Approximate values: calculated results with some random noise added.

The approximate hybrid DFT (HSE06) prediction for the metastable E_CBM - E(2-/1-) of the (Y_{Ti} + Mg_{Ti}) complex in anatase (TiO2) is 1.7 eV.
Modelling H (interstitial) at the boundary between the Si0.75Ge0.25 layer and the underlying Si(110) (at a coverage of 1.19 × 10¹⁴ atoms cm⁻²) (remark: the alloy is an ordered stand-in) with approximate hybrid DFT (HSE06), one finds that the E_seg (relative to bulk Si0.75Ge0.25) is 0.01 eV.
We consider C on O's site next to a vacancy of O in monoclinic HfO2 (P21/c) (remark: C_O–v_O(+6) may not be converged), for which the approximate hybrid DFT (HSE06) metastable E(6+/7+) - E_VBM is about -0.20 eV.
Result for the (H_{i} + Hf_{Si}) complex in α-quartz SiO2 (P3221), approximate hybrid DFT (HSE06) level, binding energy E_b for Fermi level at the valence band maximum (energy cost of separating the pair): 0.32 eV.
With the approximate DFT (r2SCAN) functional, the metastable E(2-/1-) - E_VBM for F on O's site next to a vacancy of Sc in cubic Sc2O3 (Ia-3) works out to 0.88 eV.
For the P63/mmc Sc2O2S(0001)/R-3m AgScO2(0001) heterointerface, we find the approximate r²SCAN+rVV10 with HSE06 band edges valence-band edge of the film above that of the substrate to be about -2.2 eV.
